Surrogate-model predictions

At the ML-r²SCAN+rVV10 level, Cr (110) on top of polar orthorhombic hafnia-structured HfO₂ (100) (remark: this method failed a lab check: a work of adhesion's change between two substrates) shows a separation work of 2.2 J/m2.
At the ML-r²SCAN+rVV10 level, Ccce AuSn4(010) on Pm-3m SrMg(100) shows an ideal work of separation (W_sep) of 1.6 J/m2.
At the ML-r²SCAN+rVV10 level, orthorhombic Sn₂S₃ (101)/fluorite CaF₂ (110) shows an ideal work of separation (W_sep) of 0.2 J/m2.
According to ML-r²SCAN+rVV10, hexagonal PtSb (101̄0)/hexagonal Sr (101̄1) has an ideal work of separation (W_sep) of 1.9 J/m2.
At the ML-r²SCAN+rVV10 level, fcc Th (100)/cubic RhSi (100) shows an ideal work of separation (W_sep) of 3.2 J/m2.
According to ML-r²SCAN+rVV10, orthorhombic SrSn (010)/hexagonal Tb (101̄1) has an ideal work of separation (W_sep) of 1.2 J/m2.
At the ML-r²SCAN+rVV10 level, monoclinic Pb₂O₃ (101̄)/zircon-type TaBO₄ (110) shows an ideal work of separation (W_sep) of 1.4 J/m2.
At the ML-r²SCAN+rVV10 level, α-MoGe₂ (101)/hexagonal Ti (0001) shows an ideal work of separation (W_sep) of 4.3 J/m2.
According to ML-r²SCAN+rVV10, C2/m CuAl(001) on Pm-3m Cu3Au(100) has an ideal work of separation (W_sep) of 3.1 J/m2.
According to ML-r²SCAN+rVV10, CuPd(110) on ThO2(110) (fluorite structure) (remark: this method failed a lab check: a work of adhesion's change between two substrates) has a separation work of 1.4 J/m2.
According to ML-r²SCAN+rVV10, I41md TaP(001) on R-3m CuCrO2(1-102) (remark: this method failed a lab check: work of separation) has an ideal work of separation (W_sep) of 2.8 J/m2.
According to ML-r²SCAN+rVV10, β-WP₂ (010)/orthorhombic Ca₂SiO₄ (110) (remark: this method failed a lab check: work of separation) has an ideal work of separation (W_sep) of 0.4 J/m2.